Surrogate-model predictions

| Compound | Method | Work of separation W_sep [J/m^2] |
|---|---|---|
| tetragonal ZnSnAs2(110) on a cubic K2SnCl6(110) substrate | ML-estimated r2SCAN+rVV10 | 0.25 |
| tetragonal ZrS(001) on a hexagonal ScB2(11-20) substrate | ML-estimated r2SCAN+rVV10 | 2.1 |
| cubic SiGe(110) on a tetragonal BaCu2O2(100) substrate | ML-estimated r2SCAN+rVV10 | 0.89 |
| L12-ordered CuAu3(111) on a tetragonal BaNb7O9(001) substrate | ML-estimated r2SCAN+rVV10 | 1.21 |